Machine-learning estimates, not calculations

formula & space group & system & theory & migration barrier [eV] \\
\hline
hexagonal lanthanum oxide & - & vacancy-mediated As diffusion on the O sublattice, q=-1 & estimated DFT-r2SCAN & 2.85 \\
4H-silicon carbide & - & interstitial S diffusion, q=-2 & surrogate DFT-r2SCAN & 1.61 \\
Y2O3 & Ia-3 & N migration by the interstitial mechanism, bixbyite, charge +3 & ML-DFT-r2SCAN & 1.03 \\
α-quartz germanium dioxide & - & interstitial B diffusion, q=-1 & ML-DFT-r2SCAN & 2.05 \\
gallium arsenide (GaAs) & - & interstitial Br diffusion, q=+3 & ML-predicted DFT-r2SCAN & 1.75 \\
θ-alumina & - & interstitial I diffusion, q=-1 & surrogate DFT-r2SCAN & 1.03 \\
monoclinic hafnium oxide & - & interstitial Al diffusion, q=+1 & ML-DFT-r2SCAN & 2.58 \\
zinc selenide (ZnSe) & - & interstitial Mo diffusion, q=+4 & ML-predicted DFT-r2SCAN & 1.55 \\
ZrO2 & P21/c & N migration by the interstitial mechanism, monoclinic, charge +1 & ML-DFT-r2SCAN & 2.23 \\
zinc telluride (ZnTe) & - & vacancy-mediated Mg diffusion on the Zn sublattice, q=-2 & ML-estimated DFT-HSE06 & 1.3 \\
silicon (Si) & - & interstitial Ag diffusion, q=0 & ML-predicted DFT-r2SCAN & 0.35 \\
garnet YAG & - & interstitial S diffusion, q=+2 & ML-estimated DFT-r2SCAN & 1.25 \\